Calculated results with some random noise added

We ran approximate HSE06 on a scandium atom occupying a hafnium site next to tin at a hafnium site in monoclinic HfO2 (P21/c) (remark: the host may rearrange around Sc_Hf(+1)) and found that its binding energy of the pair in charge state +2 is -0.16 eV.